Surrogate-model predictions

formula; symmetry; system; method; result
BN; F-43m; Ag_B-Cu_B pair; ML-HSE06; binding energy (positive if they attract) (Fermi level at mid-gap) -0.15 eV
theta-Al2O3; C2/m; K_i defect in the first coordination shell of the P_O substitutional defect; ML-HSE06; binding energy (positive if they attract) (P_O(-1) + K_i(+1) → P_O–K_i(0)) 0.93 eV
α-quartz SiO2; -; Li_i-Na_i pair; ML-estimated HSE06; association energy for Li_i(-1) + Na_i(+1) → Li_i–Na_i(0) 2.18 eV
CuAu-type InGaAs2; -; substitutional sulfur on the arsenic sublattice next to titanium on the indium site, an ordered alloy; ML-HSE06; binding energy of the complex formed via S_As(+1) + Ti_In(+1) → S_As–Ti_In(+2) -0.48 eV
3C-SiC; -; P on C's site next to interstitial H; surrogate HSE06; complex binding energy, P_C(+1) + H_i(-1) → P_C–H_i(0) 0.84 eV
polar orthorhombic HfO2; Pca21; F on O's site next to Fe on Hf's site; ML-estimated HSE06; equilibrium binding energy at mid-gap 0.41 eV
diamond (C); -; nearest-neighbour configuration of interstitial C and the H-on-C substitution; ML-HSE06; pair binding energy for a Fermi level at the valence band's top 7.65 eV
rutile TiO2; -; Zr in place of one Ti atom beside Al in place of one Ti atom; ML-predicted HSE06; binding energy (positive if they attract) (between neutral defects) 0 eV
wurtzite GaN; -; interstitial Cu with the Si_Ga substitutional defect as its nearest neighbour; ML-predicted HSE06; binding energy at E_F = the valence band's top -1.01 eV
diamond cubic Si; Fd-3m; Ag on Si's site next to C on Si's site; surrogate HSE06; binding energy with pair and constituents neutral 0.77 eV
beta-Ga2O3; C2/m; Nb_Ga-Li_i pair; ML-estimated HSE06; binding energy for E_F pinned at mid-gap -0.66 eV
wurtzite AlN; P63mc; Li on Al's site next to Mn on Al's site; ML-predicted HSE06; complex binding energy with E_F at the conduction band's bottom -1.06 eV
HfZrO4; Pc; nearest-neighbour pair of substitutional As on the O site and a vacant Zr site, an ordered alloy; surrogate HSE06; binding energy of the complex formed via As_O(+3) + v_Zr(-4) → As_O–v_Zr(-1) 4.83 eV
zircon-type ZrSiO4; -; nearest-neighbor pair of a Sn_Zr substitution and an oxygen atom occupying a silicon site; ML-predicted HSE06; fixed-charge binding energy for O_Si(-2) + Sn_Zr(-1) → O_Si–Sn_Zr(-3) 0.59 eV
monoclinic ZrO2; -; extra, interstitial Na atom beside Nb replacing a Zr atom; surrogate HSE06; energy gain upon Nb_Zr(+1) + Na_i(+1) → Nb_Zr–Na_i(+2) -0.04 eV
hafnon, HfSiO4; -; F_O-I_O complex; estimated HSE06; binding energy of the neutral pair 2.89 eV